Machine-learning estimates, not calculations

Ti_Al–H_i in AlN was studied in surrogate HSE06 hybrid DFT, where its pairing energy (positive = bound) for neutral defects equals 2.6 eV.